| Crystal | Symmetry | Case | Method | Remark | Result |
|---|---|---|---|---|---|
| RhSi(001)–AgMg(110) interface | - | - | ML-r2SCAN+rVV10 | this method failed a lab check | work of separation 2.22 J/m² |
| amorphous Si51Y41Ti8 oxide | - | - | ML-r2SCAN+rVV10 | a learned potential made the glass | ρ 3.76 g/cm³ |
| Sn$_{5}$In$_{6}$Be$_{3}$BaSe$_{18}$ | P$\bar{1}$ | for T = 300 K | ML-r2SCAN+rVV10 | - | isotope-pure lattice thermal conductivity (LTC) 0.59 W m-1 K-1 |
| Cs$_{2}$MgOsC$_{6}$N$_{6}$ | Fm$\bar{3}$m | - | ML-r2SCAN | - | valence-band hole effective mass 2.39 m_0 |